1. ZrSi2N4 (Pbam, orthorhombic), (0 1 0)-oriented surface: ML-DFT-r2SCAN IP 5.7 eV
2. Li4Pb3O8 (R-3m), (10-14) surface: ML-DFT-r2SCAN IP 6.1 eV
3. YBiO2F2 (P-4m2, tetragonal), (1 0 0)-oriented surface: ML-r2SCAN+U IP 5.9 eV
4. Sr2ZnSiS5 (P2_1/c, monoclinic), (0 1 0)-oriented surface: ML-r2SCAN+rVV10 IP 5.3 eV
5. Sn4SbSe2Br (C2, monoclinic), (0 0 1)-oriented surface: ML-r2SCAN+rVV10 IP 4.6 eV
6. Li2BaSiS4 (Pc), (010) surface: ML-DFT-r2SCAN IP 5.7 eV
7. Ge5Te2O8 (I-4, tetragonal), (1 0 0)-oriented surface: ML-DFT-r2SCAN IP 6.2 eV
8. CuMg2O3 (P2_1/c, monoclinic), (0 1 2)-oriented surface: ML-r2SCAN+U+rVV10 IP 4.9 eV
9. SrBe5As4 (P2_1/c, monoclinic), (0 0 1)-oriented surface: ML-DFT-r2SCAN IP 3.7 eV
10. HSrI3 (Cmcm, orthorhombic), (1 3 0)-oriented surface: ML-DFT-r2SCAN IP 6.3 eV
11. Ba2TiSiP4 (C2/m), (001) surface: ML-r2SCAN+rVV10 IP 3.5 eV
12. Ba2Y2O5 (P-421c), (112) surface: ML-r2SCAN+rVV10 IP 3.8 eV